These calculated values have been blurred a little, so none is exact.

The migration barrier along [0 0 1] obtained with approximate r²SCAN for interstitial S (S_{i}) diffusion in polar orthorhombic HfO2 (-2 charge state) is about 1.8 eV.
Estimated migration barrier along [0 0 1] for interstitial Ni (Ni_{i}) diffusion in rutile GeO2 (+2 charge state, unpaired electrons: 2) (remark: By the program's test, r2SCAN's top is a crossing of two electronic states, and not a smooth saddle) (approximate HSE): 1.07 eV.
Evaluating the 3D migration barrier for V_{In}-mediated B_{In} diffusion in zincblende InP (-3 charge state) with approximate r²SCAN gives 2.46 eV.
For reference, the approximate r²SCAN 2D migration barrier in the (0 0 1) plane for interstitial Sn (Sn_{i}) diffusion in ordered zincblende InGaAs2 (+2 charge state) (remark: In r2SCAN a form with the displaced host atom further from the guest, or the host further rearranged, lies up to 0.1 eV below the lowest compact form) is about 0.60 eV.
Entry for V_{Ti}-mediated Cu_{Ti} diffusion in rocksalt TiN: approximate r²SCAN 3D migration barrier = about 2.8 eV.
The approximate HSE value of the migration barrier along [1 0 0] for V_{Ti}-mediated Ta_{Ti} diffusion in anatase TiO2 (-3 charge state) (remark: The r2SCAN search in 96 sites also met a path whose top is at only about 2.3 eV) is 3.06 eV.
Based on approximate HSE, the migration barrier along [0 0 1] for interstitial Fe (Fe_{i}) diffusion in zircon-type HfSiO4 (+3 charge state, unpaired electrons: 5) is estimated at about 0.6 eV.
The table lists the approximate HSE 3D migration barrier for Mn migration by the interstitial mechanism in Y2O3 (Ia-3, bixbyite, charge +2, unpaired electrons: 5) as about 1.08 eV.
